1. ML ZrS₂ on a Hf(0001) electrode: ML-r²SCAN+rVV10 with HSE06 band edges (remark: this method failed a lab check) barrier height Φ_Bn 0.6 eV
2. Ba2SrTa4Nb2O18 (space group Pbcn): ML-r²SCAN K_0 115 GPa
3. BiLa₄Pd₃ (space group Pmm2, #25): ML-r²SCAN bare plasma frequency ω_pl 3.0 eV
4. amorphous Zn₀.₅₈Ga₀.₂₂Sn₀.₂O₁.₃₁: ML-r²SCAN+rVV10 (remark: a learned potential made the glass) density ρ 5.8 g cm⁻³
5. AgGaSe₄Zn₂ (space group I4̄2m, #121), interstitial silver diffusion, ion charge: 1, path: the easiest: ML-HSE06 on a learned potential's paths migration energy 0.2 eV
6. (101) Ag₂Mg₄Tc₃ surface (space group P4/mbm, #127): ML-r²SCAN+rVV10 surface formation energy 1.5 J/m²
7. As₂O₈ScY (space group I4̄m2, #119): ML-r²SCAN static ε_r 12
8. Ca2RuAl3 (space group P63/mmc), neutral Ca vacancy, Ca-rich: ML-r²SCAN ΔE_f 2.1 eV